## Cs2LiGaAs2 (Ibam)
ML-r²SCAN+rVV10 results
me*: 0.54 mₑ

## Li4Dy3GaP16O48 (#8)
ML-r2SCAN meta-GGA results
me*: 0.68 mₑ

## RbC3O3N7 (Pca21)
ML-r2SCAN meta-GGA results
me*: 13.5 mₑ

## RbNd2PTe2 (P-3m1), carriers: electrons
ML-HSE06 with spin-orbit coupling where it matters, over all directions results
me*: 0.38 mₑ

## LaCrO4F (C2/m)
ML-r2SCAN meta-GGA results
me*: 3.0 mₑ

## BaTi8O16 (#82)
ML-r²SCAN+U results
me*: 7.3 mₑ

## NaCoScCl6 (#5)
ML-r²SCAN+U+rVV10 results
me*: 23.0 mₑ

## InAsF6 (#225)
ML-r2SCAN meta-GGA results
me*: 0.86 mₑ

## S8H12O2 (#4)
ML-r²SCAN+rVV10 results
me*: 1.91 mₑ

## C9H6CoN8O2 (#2)
ML-r²SCAN+rVV10 results
me*: 10.1 mₑ

## RbTlSiTe2S (#12)
ML-r²SCAN+rVV10 results
me*: 0.82 mₑ

## SnZn2S3 (#36)
ML-HSE06 with spin-orbit coupling where it matters, over all directions results
me*: 0.48 mₑ

## Cu2NiSnO4 (P21/c)
ML-r²SCAN+U results
me*: 0.50 mₑ

## C13H15ClO (C2)
ML-r²SCAN+rVV10 results
me*: 5.7 mₑ

## CsNa2TeCl (#63)
ML-r²SCAN+rVV10 results
me*: 0.32 mₑ

## RaNpBr6 (#15)
ML-r²SCAN+rVV10 results
me*: 20.1 mₑ

## Yb2SiS4 (#11)
ML-r2SCAN meta-GGA results
me*: 0.62 mₑ

## ZrSb2SnO6 (#62)
ML-r²SCAN+U results
me*: 0.71 mₑ

## N12H19BO3 (#2)
ML-r²SCAN+rVV10 results
me*: 3.2 mₑ

## Ag2W2O7 (#36)
ML-r2SCAN meta-GGA results
me*: 1.12 mₑ

## Sr2BiInTe5 (#36)
ML-r²SCAN+rVV10 results
me*: 0.242 mₑ

## CaO3 (#41)
ML-HSE06 with spin-orbit coupling where it matters, over all directions results
me*: 1.25 mₑ

## LaClI2 (P21/m)
ML-r²SCAN+rVV10 results
me*: 13.1 mₑ

## Nb6SnTeI14 (#47)
ML-r²SCAN+rVV10 results
me*: 1.84 mₑ

## Hf3Mn4Cr2Si2O23 (#2)
ML-r²SCAN+U results
me*: 8.9 mₑ

## Rb4IBr3 (#190)
ML-r²SCAN+rVV10 results
me*: 0.38 mₑ

## Nb2Ba4Ru2O11 (#38)
ML-r2SCAN meta-GGA results
me*: 0.93 mₑ

## Cs2RbBi2Cl9 (#33)
ML-r²SCAN+rVV10 results
me*: 0.86 mₑ

## Ce2ZrS5 (#62)
ML-r2SCAN meta-GGA results
me*: 1.07 mₑ

## LaTa3O9 (P21/m)
ML-r2SCAN meta-GGA results
me*: 1.02 mₑ

## N8H14O6 (#4)
ML-r²SCAN+rVV10 results
me*: 12.4 mₑ

## Na5NiO2S (#123)
ML-r²SCAN+U results
me*: 3.6 mₑ